compound; space group; system; functional; remark; result
NiAgPt2; Cmmm; -; ML-r²SCAN; -; formation energy -0.1 eV/atom
VIr/diamond(001) interface; -; -; ML-r²SCAN; -; interface energy 4.0 J/m²
Pm-3n W(110)/Fd-3m Ca2Nb2O7(110) interface; -; -; ML-r2SCAN+rVV10; this method failed a lab check; work of separation 1.8 J/m²
Fr2TeBr4F2; I4/mmm; -; ML-HSE06; -; estimated band gap 3.1 eV
HfFeGa; F-43m; (100) surface; ML-r²SCAN; -; work function 3.9 eV
Mg16In7Si8Ru; P-1; -; ML-r²SCAN; -; plasma frequency 3.2 eV
Ag(001) on Mo-ended Mo3Si(001) (A15 structure); -; -; ML-r2SCAN+rVV10; this method failed a lab check; work of separation 2.5 J/m²
ScP/3C-SiC(110) interface; -; -; ML-r2SCAN with HSE06 band edges; this method failed a lab check; electron barrier 0.5 eV
amorphous Hf63La26Lu11 oxide; -; -; ML-r2SCAN+rVV10; a learned potential made the glass; Young's modulus 120 GPa
KNbO3/KSbO3 (substrate: SrTiO3(001)); -; -; an ML model of a dielectric-dependent hybrid + SOC; this method failed a lab check; electron barrier from the first layer into the second -1.8 eV
amorphous WAlZrOx (W:Al:Zr = 41:35:24); -; -; ML-r²SCAN; a learned potential made the glass; static dielectric constant 11
Mg4ReCu3; R-3m; -; ML-r²SCAN; -; formation energy 0.1 eV/atom
In2TiO5; Cmc21; -; ML-r²SCAN; -; mean lattice thermal conductivity with one isotope of each element at 300 K by the Boltzmann equation in r2SCAN 5 W/(m K)
Zn8Cu2Pd3Pt3; Pmm2; -; ML-r²SCAN; -; plasma frequency 6.3 eV
ZnNiGe; Pnma; -; ML-HSE06; -; estimated band gap 0.0 eV
Ag2ZrBr6; R-3; at 300 K; ML-r2SCAN+rVV10; -; isotopically pure lattice thermal conductivity 0.5 W/(m K)